To the reader: each result here is what a machine-learned model estimates the named functional would give, not a calculation or measurement. Some random noise has been added.

The ML-HSE06 number for the neutral-pair binding energy of Cr occupying one Ge site in the first coordination shell of Sb occupying one Ge site in SiGe is 1.5 eV.
Within ML-r2SCAN, the impurity-modified work of separation for Bi(0001) on Mo-ended SrMoO3(001) (cubic perovskite structure) with O at an areal density of 13.7 nm^-2 trapped beneath the film (remark: not checked against measurements) comes to about 1.02 J/m2.
With exchange and correlation described by ML-r2SCAN, the bulk-to-interface transfer energy (dopant energy at the best interface site minus that in the semiconductor) for the In-on-Si substitution in the interfacial region of Ca5Ge3/Si(110) (remark: an idealized interface) is -1.4 eV.
Our ML-r2SCAN estimate of the interfacial segregation energy (energy at the preferred interface site, taking the semiconductor interior as zero) for a substitutional Ga atom at the interface of SiGe(110) with an overlayer of VIr3 (remark: an idealized interface) is about -0.39 eV.
